# Properties predicted by machine learning for known or invented materials (not first-principles results)

ML-r²SCAN with HSE06's shift run on zirconium hafnium oxynitride glass (Hf/(Zr+Hf) = 0.39, N/(N+O) = 0.39) (remark: a learned potential made the glass; this method failed a lab check) finished: predicted Tauc gap = 3.2 eV
ML-DFT (r2SCAN) run on Ca3CdClHN2 (0001) surface [R-3m] finished: surface energy = 0.4 J/m2